A fitted model's guesses for possibly hypothetical materials (not calculations)

* In0.5Al0.5As0.5625Sb0.4375/In0.125Ga0.875As0.3125Sb0.6875 heterostructure on a (110) GaSb substrate: ML-HSE06+SOC (remark: this method failed a lab check) E_v(In0.5Al0.5As0.5625Sb0.4375) - E_v(In0.125Ga0.875As0.3125Sb0.6875) -0.43 eV
* AlSb/GaSb0.5625As0.4375 heterostructure on a (110) AlSb substrate: ML-HSE06+SOC (remark: this method failed a lab check) E_v(AlSb) - E_v(GaAs0.4375Sb0.5625) -0.38 eV
* In0.1875Ga0.8125As0.75P0.25/Si0.53125Ge0.46875 on In0.49Ga0.51As(110): ML-HSE06+SOC (remark: this method failed a lab check) E_v(In0.1875Ga0.8125As0.75P0.25) - E_v(Si0.53125Ge0.46875) -0.29 eV
* In0.125Ga0.875As0.125Sb0.875/In0.75Ga0.25As0.375Sb0.625 heterostructure on a (001) Al0.5625Ga0.4375Sb substrate: ML-HSE06+SOC (remark: this method failed a lab check) E_v(In0.125Ga0.875As0.125Sb0.875) - E_v(In0.75Ga0.25As0.375Sb0.625) 0.05 eV
* Al0.875Ga0.125As0.9375P0.0625/Al0.5625Ga0.4375As0.3125P0.6875 heterostructure on a (110) In0.3125Ga0.6875As substrate: ML-HSE06+SOC (remark: this method failed a lab check) E_v(Al0.875Ga0.125As0.9375P0.0625) - E_v(Al0.5625Ga0.4375As0.3125P0.6875) -0.01 eV
* Ga0.625In0.375As/In0.8125Al0.1875As0.9375P0.0625 heterostructure on a (110) InP substrate: ML-HSE06+SOC (remark: this method failed a lab check) E_v(In0.375Ga0.625As) - E_v(In0.8125Al0.1875As0.9375P0.0625) 0.05 eV
* Ga0.875In0.125As/Cd0.625Zn0.375S heterostructure on a (001) GaAs substrate: ML-HSE06+SOC (remark: this method failed a lab check) E_v(In0.125Ga0.875As) - E_v(Zn0.375Cd0.625S) 1.50 eV
* AlSb0.0625P0.9375/AlP0.6875As0.3125 heterostructure on a (001) GaAs substrate: ML-HSE06+SOC (remark: this method failed a lab check) E_v(AlP0.9375Sb0.0625) - E_v(AlAs0.3125P0.6875) 0.12 eV
* Ge/Ge0.28125Si0.71875 heterostructure on a (001) GaAs substrate: ML-HSE06+SOC (remark: this method failed a lab check) E_v(Ge) - E_v(Si0.71875Ge0.28125) 0.46 eV
* GaSb0.625As0.375/In0.1875Al0.0625Ga0.75As heterostructure on a (001) InP substrate: ML-HSE06+SOC (remark: this method failed a lab check) E_v(GaAs0.375Sb0.625) - E_v(In0.1875Al0.0625Ga0.75As) 0.43 eV
* In0.1875Al0.8125As0.0625Sb0.9375/In0.25Al0.5625Ga0.1875As0.4375Sb0.5625 heterostructure on a (001) GaSb substrate: ML-HSE06+SOC (remark: this method failed a lab check) E_v(In0.1875Al0.8125As0.0625Sb0.9375) - E_v(In0.25Al0.5625Ga0.1875As0.4375Sb0.5625) 0.12 eV
* In0.5625Al0.4375As/Ge0.21875Si0.78125 heterostructure on a (001) Si substrate: ML-HSE06+SOC (remark: this method failed a lab check) E_v(Al0.4375In0.5625As) - E_v(Si0.78125Ge0.21875) 0.23 eV
* Al0.4375In0.5625As/GaSb0.6875As0.3125 heterostructure on a (001) InP substrate: ML-HSE06+SOC (remark: this method failed a lab check) E_v(In0.5625Al0.4375As) - E_v(GaAs0.3125Sb0.6875) -0.82 eV
* Ga0.375Al0.625Sb/AlSb heterostructure on a (001) In0.375Ga0.625Sb substrate: ML-HSE06+SOC (remark: this method failed a lab check) E_v(Al0.625Ga0.375Sb) - E_v(AlSb) 0.19 eV
* In0.5625Ga0.4375As0.5Sb0.5/In0.875Al0.125As on InP(001): ML-HSE06+SOC (remark: this method failed a lab check) E_v(In0.5625Ga0.4375As0.5Sb0.5) - E_v(In0.875Al0.125As) 0.55 eV
* In0.1875Al0.0625Ga0.75N/Al0.8125In0.1875N heterostructure on a (0001) GaN substrate: ML-HSE06+SOC (remark: this method failed a lab check) E_v(In0.1875Al0.0625Ga0.75N) - E_v(In0.1875Al0.8125N) 0.45 eV